Machine-learning estimates, not calculations

{"formula": "monoclinic HfO2", "sg": "P21/c, No. 14", "case": "arsenic atom occupying an oxygen lattice site paired with a tantalum atom occupying a hafnium lattice site (As_{O}–Ta_{Hf})", "xc": "ML-HSE06", "binding energy (positive if they attract) (between neutral defects) [eV]": 2.91}
{"formula": "alpha-quartz SiO2", "sg": "P3221", "case": "F on O's site next to interstitial Be", "xc": "ML-predicted HSE06", "binding energy (positive if they attract) (between neutral defects) [eV]": 1.54}